Surrogate-model predictions

bixbyite In2O3 [Ia-3], Zr in place of one In atom next to an extra, interstitial N atom / surrogate HSE06 (remark: shallow levels aren't counted) / transition level above valence band (+3/+2) 0.82 eV
α-Al2O3, Mg on Al's site next to interstitial Fe / ML-HSE06 (remark: shallow levels aren't counted) / +2/+1 ionization level above the VBM 2.06 eV
diamond cubic Si, nearest-neighbor pair of selenium at a silicon site and silver at a silicon site / estimated HSE06 (remark: shallow levels aren't counted) / +1/0 ionization level above the VBM 0.42 eV
bulk hexagonal BN, substitutional Be on the B sublattice paired with interstitial Co / ML-predicted HSE06 (remark: shallow levels aren't counted) / thermodynamic +1/0 level above the valence band 2.51 eV
HfZrO4 [Pc], complex of substitutional Cd on the Zr sublattice and Zn replacing a Zr atom, an ordered alloy / ML-estimated HSE06 (remark: shallow levels aren't counted) / location of ε(-3/-4) above the valence band edge 1.76 eV
zinc-blende AlAs [F-43m], Si_As-Mn_i pair / surrogate HSE06 (remark: shallow levels aren't counted) / 0/-1 charge-state transition energy above the VBM 1.98 eV
HfO2 [Pca21], Hf_O substitution paired with a Lu atom occupying a Hf site / estimated HSE06 (remark: shallow levels aren't counted) / transition level above valence band (-2/-3) 5.43 eV
α-quartz SiO2, O monovacancy directly beside Ca occupying one Si site / estimated HSE06 (remark: shallow levels aren't counted) / -1/-2 level relative to the VBM 5.29 eV